Surrogate-model predictions

[estimated r2SCAN+rVV10] Fm-3m Fe3Al(100) on P63/mcm Sc5Ge3(0001): work of separation per unit area = 3 J m⁻²
[estimated r2SCAN+rVV10] R-3c LaCuO3(11-20) on P-3m1 Ta2C(0001): work of separation per unit area = 5.9 J m⁻²
[estimated r2SCAN+rVV10] Pd3Sn(111) [Pm-3m] grown on LaGaO3(110) [Pnma] (remark: this method failed a lab check: work of separation): work of separation per unit area = 0.9 J m⁻²
[estimated r2SCAN+rVV10] Ba4Ta2O9(10-10) [P63/m] grown on SrTa4O11(10-12) [P6322]: work of separation per unit area = 1.4 J m⁻²
[estimated r2SCAN+rVV10] CdAs2O6(10-11) [P-31m] grown on Cu2CdSiS4(110) [Pmn21]: work of separation per unit area = 0.4 J m⁻²
[estimated r2SCAN+rVV10] Mo2C(010) [Pbcn] grown on PtSb(10-10) [P63/mmc]: work of separation per unit area = 2.3 J m⁻²
[estimated r2SCAN+rVV10] Co2Si(101) [Pnma] grown on BaSe3(101) [P-421m] (remark: this method failed a lab check: work of separation): work of separation per unit area = 2.4 J m⁻²
[estimated r2SCAN+rVV10] NbAs2(20-1) [C2/m] grown on BaNiF6(11-20) [R-3m] (remark: this method failed a lab check: work of separation): work of separation per unit area = 1.2 J m⁻²
[estimated r2SCAN+rVV10] Nb5B6(010) [Cmmm] grown on Ir3Si(001) [I4/mcm]: work of separation per unit area = 5.5 J m⁻²
[estimated r2SCAN+rVV10] Cu3Au(111) deposited on AlN(11−20) (wurtzite type) (remark: this method failed its lab check): interface separation energy = 1.6 J m⁻²
[estimated r2SCAN+rVV10] Pnma PtGe(011) on P63/mmc Hf(10-11): work of separation per unit area = 3.7 J m⁻²
[estimated r2SCAN+rVV10] CrO2(100) [P42/mnm] grown on BaPdS2(110) [Cmcm] (remark: this method failed a lab check: work of separation): work of separation per unit area = 0.9 J m⁻²
[estimated r2SCAN+rVV10] Nb3Pt(110) [Pm-3n] grown on RbSmSe2(10-14) [R-3m] (remark: this method failed a lab check: work of separation): work of separation per unit area = 1.8 J m⁻²
[estimated r2SCAN+rVV10] ZrSi2(001) [Cmcm] grown on CeO2(110) [Fm-3m] (remark: this method failed a lab check: work of separation): work of separation per unit area = 1.7 J m⁻²
[estimated r2SCAN+rVV10] Ru2B3(10-10) [P63/mmc] grown on Mo3B2(100) [P4/mbm]: work of separation per unit area = 5.1 J m⁻²
[estimated r2SCAN+rVV10] AgBr(111) [Fm-3m] grown on RbDyO2(0001) [R-3m]: work of separation per unit area = 0.5 J m⁻²
[estimated r2SCAN+rVV10] ScSb(100) [Fm-3m] grown on Nd2O2Se(0001) [P-3m1] (remark: this method failed a lab check: work of separation): work of separation per unit area = 0.8 J m⁻²
[estimated r2SCAN+rVV10] TiO2(100) [P42/mnm] grown on GdTaO4(010) [P2/c]: work of separation per unit area = 1.2 J m⁻²
[estimated r2SCAN+rVV10] HfIr3(111) [Pm-3m] grown on ScRh3(111) [Pm-3m]: work of separation per unit area = 5.4 J m⁻²
[estimated r2SCAN+rVV10] Nb3Si2(100) [P4/mbm] grown on Ba2ZnN2(101) [I4/mmm] (remark: this method failed a lab check: work of separation): work of separation per unit area = 2.6 J m⁻²
[estimated r2SCAN+rVV10] ZrAl3(001) [I4/mmm] grown on Ag2ZnSnS4(001) [I-42m] (remark: this method failed a lab check: work of separation): work of separation per unit area = 1.5 J m⁻²
[estimated r2SCAN+rVV10] BaCu2S2(101) [Pnma] grown on SrO2(001) [I4/mmm]: work of separation per unit area = 0.4 J m⁻²
[estimated r2SCAN+rVV10] HfN(100) [Fm-3m] grown on MgTe2(100) [Pa-3] (remark: this method failed a lab check: work of separation): work of separation per unit area = 1.3 J m⁻²
[estimated r2SCAN+rVV10] Nb3Pt(111) [Pm-3n] grown on K(100) [Im-3m]: work of separation per unit area = 1.2 J m⁻²